| formula | theory | remark | conduction-edge offset (barrier for electrons) [eV] |
|---|---|---|---|
| GaN covered by amorphous Si0.1Hf0.9O2 | ML-r2SCAN with hybrid band edges | a learned potential made the glass; this method failed a lab check | 2.10 |
| 4H-SiC covered by amorphous Al0.8Mg0.2O1.4 | ML-r2SCAN with hybrid band edges | a learned potential made the glass; this method failed a lab check | 0.84 |
| amorphous La0.6Si0.4O1.7 on 4H-SiC | ML-r2SCAN with hybrid band edges | a learned potential made the glass; this method failed a lab check | 1.53 |
| monolayer MoS2 covered by amorphous Ti0.6Be0.4O1.37N0.15 | ML-r2SCAN with hybrid band edges | a learned potential made the glass; this method failed a lab check | 0.87 |